Estimates, from a fitted model

For the model, Rb8H gets an ML-estimated enthalpy of formation from the elements of 0.00 eV/atom. For the model, V0.5Be0.5Cl3 gets an ML-estimated band gap of 2.0 eV. For the model, Sn0.3Hg7.2As4Cl6 gets an ML-estimated band gap of 1.2 eV. For the model, CaH2TeSe5 gets an ML-estimated modulus of compression of 16.3 GPa. For the model, YbZrNbO6 gets an ML-estimated static dielectric constant of 21.6. For the model, CoBi gets an ML-estimated thermal conductivity of 11.5 W m⁻¹ K⁻¹. For the model, Ga0.95Fe0.05 gets an ML-estimated elastic constant C11 of 100 GPa. For the model, CsO3 gets an ML-estimated enthalpy of formation from the elements of -0.78 eV/atom.